monoclinic Ba2GeO4 [P2_1/c, no. 14], lanthanum substituting for barium, in the growth that favours it most
functional: ML-r²SCAN with HSE06 band edges
remark: further charges may be stable
formation energy with Fermi level at valence band top (charge +1): -3.3 eV

trigonal TaNS [P-3m1, no. 164], nitrogen antisite on the tantalum site, in the growth that favours it most
functional: ML-r²SCAN+rVV10 with HSE06 band edges
remark: further charges may be stable
formation energy with Fermi level at valence band top (charge +1): 5.0 eV

dolomite-type MgSn(BO3)2, nitrogen substituting for oxygen, in the growth that favours it most
functional: ML-r²SCAN with HSE06 band edges
remark: further charges may be stable
formation energy with Fermi level at valence band top (charge +1): 1.4 eV

cubic ordered Cd0.875Zn0.125Te [F-43m, no. 216], fluorine substituting for tellurium, in the growth that favours it most
functional: ML-r²SCAN+rVV10 with HSE06 band edges
remark: further charges may be stable
formation energy with Fermi level at valence band top (charge +1): 0.6 eV

triclinic Mg7Hg7P2S17 [P1, no. 1], sulfur self-interstitial, in the growth that favours it most
functional: ML-r²SCAN+rVV10 with HSE06 band edges
remark: further charges may be stable
formation energy with Fermi level at valence band top (charge +1): 0.4 eV

orthorhombic Sb2Ir2S3 [Ima2, no. 46], hafnium substituting for iridium, in the growth that favours it most
functional: ML-r²SCAN+rVV10 with HSE06 band edges
remark: further charges may be stable
formation energy with Fermi level at valence band top (charge +1): 1.4 eV

monoclinic Rb4ThMo4O16 [C2/c, no. 15], fluorine substituting for oxygen, in the growth that favours it most
functional: ML-r²SCAN with HSE06 band edges
remark: further charges may be stable
formation energy with Fermi level at valence band top (charge +1): -2.4 eV

monoclinic Mg2HgSe3 [Cc, no. 9], titanium substituting for mercury, in the growth that favours it most
functional: ML-r²SCAN+rVV10 with HSE06 band edges
remark: further charges may be stable
formation energy with Fermi level at valence band top (charge +1): -0.2 eV

monoclinic KBeAcF6 [C2/m, no. 12], actinium antisite on the beryllium site, in the growth that favours it most
functional: ML-r²SCAN with HSE06 band edges
remark: further charges may be stable
formation energy with Fermi level at valence band top (charge +1): -3.6 eV

cubic Ba6HfO8 [Fm-3m, no. 225], hafnium antisite on the barium site, in the growth that favours it most
functional: ML-r²SCAN with HSE06 band edges
remark: further charges may be stable
formation energy with Fermi level at valence band top (charge +1): -1.2 eV

monoclinic In8CuAg3Te14 [P2_1/c, no. 14], interstitial hydrogen atom, in the growth that favours it most
functional: ML-r²SCAN with HSE06 band edges
remark: further charges may be stable
formation energy with Fermi level at valence band top (charge +1): 1.0 eV

Pt(SO4)2 [C2/m], S vacancy, in the growth that favours it most
functional: ML-r²SCAN with HSE06 band edges
remark: further charges may be stable
formation energy with Fermi level at valence band top (charge +1): 3.8 eV

tetragonal Rb2Na4Be2O5 [P4_2/mnm, no. 136], sodium self-interstitial, in the growth that favours it most
functional: ML-r²SCAN with HSE06 band edges
remark: further charges may be stable
formation energy with Fermi level at valence band top (charge +1): -1.1 eV

monoclinic Tl4SnSe4 [P2_1/c, no. 14], vacancy on the selenium sublattice, in the growth that favours it most
functional: ML-r²SCAN+rVV10 with HSE06 band edges
remark: further charges may be stable
formation energy with Fermi level at valence band top (charge +1): 0.5 eV

tetragonal BaSe3 [P-42_1m, no. 113], bromine substituting for selenium, in the growth that favours it most
functional: ML-r²SCAN+rVV10 with HSE06 band edges
remark: further charges may be stable
formation energy with Fermi level at valence band top (charge +1): 0.3 eV

alpha-Bi2Mo3O12, strontium substituting for bismuth, in the growth that favours it most
functional: ML-r²SCAN with HSE06 band edges
remark: further charges may be stable
formation energy with Fermi level at valence band top (charge +1): 1.4 eV